Crystal, Symmetry, System, Method, VBM depth below vacuum [eV]
SrSi2Ga2O8, Pnma, "(111) surface, from the bulk band edges", ML-r2SCAN, 7.30